Machine-learning estimates (not first-principles results)

We ran ML-r²SCAN on MgV2O6 in P63/mcm and found that its electronic permittivity by r2SCAN is 4.86. When triclinic Sr2FeSbO6 in P1, #1 is calculated with ML-r²SCAN+U and HSE06, the electronic permittivity is 4.18. We ran ML-r²SCAN on K2AlF5 in Immm and found that its electronic permittivity is 1.90. When Sc6TeO12 in R-3 is calculated with ML-HSE, the electronic permittivity is 4.01. When triclinic CsZnVO4·H2O in P1, #1 is calculated with ML-HSE, the electronic permittivity is 2.75. When monoclinic Ba2Zn6As2Se5 in P2_1, #4 is calculated with ML-HSE, the electronic permittivity is 7.19. When MgMnPF in P4/nmm is calculated with ML-HSE, the electronic permittivity is 7.35. We ran ML-r²SCAN+U and HSE06 on monoclinic Sm2MnTiO6 in P2_1/c, #14 and found that its electronic permittivity is 4.73. When monoclinic Na2Sc4O3F8 in P2_1/m, #11 is calculated with ML-r²SCAN, the electronic permittivity is 2.73. When triclinic CuFeP2O7 in P1, #1 is calculated with ML-r²SCAN+U and HSE06, the electronic permittivity is 3.39. We ran ML-HSE on monoclinic Ba2ZnSe3 in C2, #5 and found that its electronic permittivity is 5.38. When monoclinic Zn(BF4)2 in C2/m, #12 is calculated with ML-HSE, the electronic permittivity is 1.89. We ran ML-HSE on CaSeO4 in P2/c and found that its electronic permittivity is 3.27. We ran ML-HSE on tetragonal Na2SrV4O12 in P4/nbm, #125 and found that its electronic permittivity is 3.12. We ran ML-HSE on monoclinic Li2Gd2Fe3RhO10 in P2_1/c, #14 and found that its electronic permittivity is 5.24. When monoclinic Zr(SO3)2 in P2_1/c, #14 is calculated with ML-r²SCAN, the electronic permittivity by r2SCAN is 3.35. We ran ML-r²SCAN on triclinic LiNd(SO4)2 in P-1, #2 and found that its electronic permittivity is 2.78. We ran ML-HSE on orthorhombic Ac2ZrGa4Si2O15 in Cmcm, #63 and found that its electronic permittivity is 3.31. When NaSm3GeS7 in P63 is calculated with ML-r²SCAN, the electronic permittivity is 6.44. We ran ML-r²SCAN on monoclinic K4Fe2O5 in P2_1/c, #14 and found that its electronic permittivity is 3.27. We ran ML-r²SCAN on Ag5Hf2F13 in C2/m and found that its electronic permittivity is 2.76. When orthorhombic Ba5Mg15N8O40 in Cmc2_1, #36 is calculated with ML-r²SCANh, the electronic permittivity is 2.71. When triclinic CaZnSi2As2P2 in P1, #1 is calculated with ML-r²SCAN, the electronic permittivity is 9.8. We ran ML-r²SCAN on tetragonal ordered ZnTe0.75Se0.25 in P-4m2, #115 and found that its electronic permittivity by r2SCAN is 7.42. When Sr2AlTaIr2O10 in P-1 is calculated with ML-HSE, the electronic permittivity is 5.85. We ran ML-HSE on tetragonal Zn2GeSiBr4 in I-4, #82 and found that its electronic permittivity is 4.87. When tetragonal Zr4SiO11 in P4bm, #100 is calculated with ML-r²SCAN, the electronic permittivity by r2SCAN is 4.50. When triclinic NiPO3F·3H2O in P-1, #2 is calculated with ML-HSE, the electronic permittivity is 2.41. We ran ML-HSE on Sr3MgTa2O9 in P-3m1 and found that its electronic permittivity is 3.86. We ran ML-r²SCAN on orthorhombic NaLaCl4 in Pbcn, #60 and found that its electronic permittivity by r2SCAN is 3.04. When tetragonal Cu2MnBS4 in I-4, #82 is calculated with ML-HSE, the electronic permittivity is 8.1. When monoclinic Bi2ZnS4 in C2/m, #12 is calculated with ML-r²SCAN and r²SCAN+rVV10, the electronic permittivity is 9.8.